Output of a DFT surrogate for real and hypothetical materials (not simulated directly):

ML-DFT (LDA) gives InNi2MnN (space group P2, no. 3) a predicted band gap of 0.00 eV.

ML-r2SCAN+U predicts that CrHoTeO6 (space group P-31c, no. 163) has an electron effective mass of 1.00 m_e.

ML-DFT-r2SCAN predicts that MoFe5C2 (space group I4/mcm) has a predicted band gap of 0.00 eV.

ML-DD-RSH-CAM gives an O vacancy in Dy2O3 (space group C2/m, no. 12) (remark: further charges may be stable; 4f levels left out) a transition level above valence band (0/-1) of 6.05 eV.

ML-r2SCAN+rVV10 with HSE06 band edges gives TlF3(010) [Pnma] contacted by PtGe(011) [Pnma] (remark: this method failed a lab check) an electron barrier of -0.55 eV.

ML-DFT-r2SCAN gives Au3W6Nb8Mg3Sr6 (space group Pmm2, no. 25) a plasma frequency of 2.64 eV.

an ML model of a dielectric-dependent hybrid + spin-orbit coupling gives the β-(In0.125Ga0.875)2O3/β-Al1.25In0.5Ga0.25O3 heterojunction, strained to β-Al1.5In0.5O3 (−201) (remark: this method failed a lab check) a hole barrier from the first layer into the second of 0.05 eV.

ML-r2SCAN+rVV10 gives ZnCs2RbCl5 (space group I4/mcm, no. 140) a formation energy of -2.09 eV/atom.

ML-RPBE gives a (110)-oriented surface of CrBiZnS4 (space group P4_122, no. 91) an adsorption energy of OH by RPBE of 0.41 eV.

ML-DFT-r2SCAN gives a (100)-oriented surface of PtMgBa2O6 (space group Fm-3m, no. 225) a work function of 3.66 eV.

ML-DFT-r2SCAN gives Co3Eu5Ge6C4 (space group P-3m1, no. 164) a bulk modulus of 84 GPa.

ML-DFT-r2SCAN predicts that a-Fe–W–B (75 at.% Fe, 13 at.% W and 12 at.% B) (remark: a learned potential made the glass) has a density of 9.57 g/cm³.

ML-HSE06 + spin-orbit coupling gives the Al0.125Ga0.875As0.625P0.375/AlAs heterojunction, strained to InP (001) (remark: this method failed a lab check) an electron barrier from the first layer into the second of 0.11 eV.

ML-r2SCAN+rVV10 with HSE06 band edges predicts that Mg-terminated KMgF3(001) covered by Au(111) has an electron barrier of 5.48 eV.

ML-r2SCAN+rVV10 predicts that TiTl2Te3 (space group P1, no. 1) has a predicted band gap of 0.43 eV.

ML-DD-RSH-CAM gives P vacancy in HgGa4P4Se (space group R3m) (remark: further charges may be stable) a transition level above valence band (0/-1) of 1.08 eV.

ML-r2SCAN+rVV10 gives the NbS2–monolayer WS2 interface a unrelaxed work of separation of 0.32 J/m².

ML-DFT-r2SCAN predicts that melt-quenched amorphous MgYSiOx (Mg:Y:Si = 53:32:15) (remark: a learned potential made the glass) has a formation energy of -3.18 eV/atom.

an ML model of a dielectric-dependent hybrid + spin-orbit coupling gives the LaAl0.5Sc0.5O3/Ba0.5Ca0.5Zr0.25Hf0.75O3 heterojunction, strained to LaScO3 (001) (remark: this method failed a lab check) a hole barrier from the first layer into the second of 0.56 eV.

ML-DFT-r2SCAN predicts that the (110) surface of IrScSn (space group F-43m) has a work function of 4.02 eV.

ML-DFT-r2SCAN predicts that Sr and N on each other's sites in Sr2Ti6N9 (space group P-31m) (charge: 0) has an energy to exchange two nearby atoms of 8.12 eV.

an ML model of the study of adsorption in HSE06 (starting from r2SCAN's structures) predicts that the (11-20) surface of Zn5Te4S (space group P3m1) has an adsorption energy of OH by HSE06 of 1.16 eV.

ML-r2SCAN+rVV10 gives amorphous Hf34Ta26Ti22Nb18 oxide (remark: a learned potential made the glass) a Young's modulus of 109 GPa.

ML-DFT-r2SCAN gives a neutral Co vacancy in InCo2Sc (space group Pmma, no. 51) (under cobalt-rich conditions) a formation energy of 0.88 eV.